Surrogate-model predictions

formula & space group & system & theory & result \\
\hline
HfO2 & P21/c & mobile interstitial Cr, q = +1, monoclinic & ML-r2SCAN & migration energy 2.95 eV \\
SiC & F-43m & interstitial P diffusion, 3C, charge -1 & ML-r2SCAN & diffusion barrier 1.59 eV \\